Zn (0001) bonded to YVO4 (100) (zircon structure)
functional: ML-r2SCAN+rVV10
remark: this method failed a lab check
work of separation: 0.47 J/m²

Tl (0001) bonded to Si-ended La2SiO5 (010) (X1 oxyorthosilicate structure)
functional: ML-r2SCAN+rVV10
remark: this method failed a lab check
work of separation: 0.47 J/m²

Y (0001) bonded to NaF (110) (rock salt structure)
functional: ML-r2SCAN+rVV10
remark: this method failed a lab check
work of separation: 0.96 J/m²

K(110) on HfSiO4(100) (zircon structure)
functional: ML-r2SCAN+rVV10
remark: this method failed a lab check
work of separation: 0.54 J/m²

W (110) bonded to Ta2C (0001) (anti-CdI2 structure)
functional: ML-r2SCAN+rVV10
remark: this method failed a lab check
work of separation: 6.18 J/m²

Li (110) bonded to MgF2 (101) (rutile structure)
functional: ML-r2SCAN+rVV10
remark: this method failed a lab check
work of separation: 0.67 J/m²

TiN (001) bonded to BaF2 (110) (fluorite structure)
functional: ML-r2SCAN+rVV10
remark: this method failed a lab check
work of separation: 0.59 J/m²

Pd(001) on BiOCl(001) (matlockite structure)
functional: ML-r2SCAN+rVV10
remark: this method failed a lab check
work of separation: 0.68 J/m²

Pt(001) on V-ended V2AlC(0001) (211 MAX structure)
functional: ML-r2SCAN+rVV10
remark: this method failed a lab check
work of separation: 6.34 J/m²

Pb(111) on SrF2(110) (fluorite structure)
functional: ML-r2SCAN+rVV10
remark: this method failed a lab check
work of separation: 0.31 J/m²

CuAu (101) bonded to SrF2 (111) (fluorite structure)
functional: ML-r2SCAN+rVV10
remark: this method failed a lab check
work of separation: 0.46 J/m²

CuZn (110) bonded to PbWO4 (101) (scheelite structure)
functional: ML-r2SCAN+rVV10
remark: this method failed a lab check
work of separation: 0.52 J/m²

Na (110) bonded to TiO2 (001) (anatase structure)
functional: ML-r2SCAN+rVV10
remark: this method failed a lab check
work of separation: 1.29 J/m²

AgMg (110) bonded to YPO4 (100) (zircon structure)
functional: ML-r2SCAN+rVV10
remark: this method failed a lab check
work of separation: 0.81 J/m²

Os (0001) bonded to MoB (110) (α-MoB structure)
functional: ML-r2SCAN+rVV10
remark: this method failed a lab check
work of separation: 4.73 J/m²

Ag (001) bonded to SrMoO4 (001) (scheelite structure)
functional: ML-r2SCAN+rVV10
remark: this method failed a lab check
work of separation: 0.52 J/m²

Al (001) bonded to W2C (111) (ζ-Fe2N structure)
functional: ML-r2SCAN+rVV10
remark: this method failed a lab check
work of separation: 3.21 J/m²

W (110) bonded to ZrO2 (−111) (baddeleyite structure)
functional: ML-r2SCAN+rVV10
remark: this method failed a lab check
work of separation: 1.85 J/m²

AgMg(110) on Sn-ended CaSnO3(010) (orthorhombic perovskite structure)
functional: ML-r2SCAN+rVV10
remark: this method failed a lab check
work of separation: 1.95 J/m²

K (110) bonded to NaF (001) (rock salt structure)
functional: ML-r2SCAN+rVV10
remark: this method failed a lab check
work of separation: 0.19 J/m²

Ce (001) bonded to V-ended V2AlC (0001) (211 MAX structure)
functional: ML-r2SCAN+rVV10
remark: this method failed a lab check
work of separation: 3.31 J/m²

AgMg (110) bonded to IrO2 (110) (rutile structure)
functional: ML-r2SCAN+rVV10
remark: this method failed a lab check
work of separation: 3.05 J/m²

Mo (110) bonded to GaPO4 (01−12) (berlinite structure)
functional: ML-r2SCAN+rVV10
remark: this method failed a lab check
work of separation: 1.91 J/m²

Cu3Au(111) on ZnAl2O4(001) (spinel structure)
functional: ML-r2SCAN+rVV10
remark: this method failed a lab check
work of separation: 0.84 J/m²